crystal; space group; functional; α_el [Å³ per formula unit]
BaSrCu2Se4S3; P42/nmc; ML-r2SCAN and r2SCAN+rVV10; 42.3